These calculated values have been blurred a little, so none is exact

{"compound": "monoclinic HfO2", "system": "Sc on Hf's site next to Sn on Hf's site", "method": "approximate HSE06", "transition level for 0/-1 relative to the VBM [eV]": 0.65}
{"compound": "anatase TiO2", "system": "complex of a vacant O site and a H_i interstitial", "method": "approximate HSE06", "energy gain upon v_O(+2) + H_i(+1) → v_O–H_i(+3) [eV]": -0.55}
{"compound": "Ta", "system": "vacancy-mediated Zr_Ta (V_Ta partner), bcc", "method": "approximate r2SCAN", "long-range migration barrier (in all three dimensions) [eV]": 0.58}
{"compound": "HfZrO4", "space_group": "Pc", "system": "nearest-neighbour pair of the Ta-on-Hf substitution and the Zr monovacancy, an ordered alloy", "method": "approximate HSE06", "remark": "the host may rearrange around Ta_Hf–v_Zr(0); Ta_Hf–v_Zr can rearrange into a lower defect; the host may rearrange around v_Zr(-1); v_Zr can rearrange into a lower defect", "reaction energy gain for Ta_Hf(+1) + v_Zr(-1) → Ta_Hf–v_Zr(0) [eV]": 0.82}